formula  space group  case  functional  remark  result
ordered WSe1.5S0.5  P3m1, trigonal  V_Se center, at the defect's most favorable μ limit  ML-r2SCAN+rVV10 with HSE06 band edges  further charges may be stable  defect formation energy with EF halfway between the VBM and CBM 2.1 eV
ordered SrCaMg0.5Cd0.5SnS4  P-1, triclinic  -  ML-HSE06 hybrid DFT  -  estimated energy gap 1.8 eV